Properties predicted by machine learning for known or invented materials.

Calculations on monoclinic ScV4Sn3Pd8Pt [P2/m] with ML-DFT (r2SCAN) yield an estimated bandgap energy of 0.0 eV.
With ML-DFT (r2SCAN), we obtain for orthorhombic ZrCuZnSn [Pmmm] an estimated bandgap energy of 0.0 eV.
Calculations on stillwellite (CeSiBO5) [P31] with ML-r²SCAN+U yield an estimated bandgap energy of 1.9 eV.
With ML-DFT (r2SCAN), we obtain for hexagonal YTm3Mg12Si16 [P-62m] (remark: 4f levels left out) an estimated bandgap energy of 0.0 eV.
Calculations on monoclinic WTiO4 [Cc] with ML-r²SCAN+U yield an estimated bandgap energy of 0.7 eV.
Calculations on triclinic Mg4Zn11Ag4Au3 [P-1] with ML-DFT (r2SCAN) yield an estimated bandgap energy of 0.0 eV.
With ML-r²SCAN+rVV10, we obtain for monoclinic Cs2HgO2 [P21/m] an estimated bandgap energy of 2.5 eV.
Calculations on C3HI2NS [P21/c] with ML-r²SCAN+rVV10 yield an estimated bandgap energy of 2.4 eV.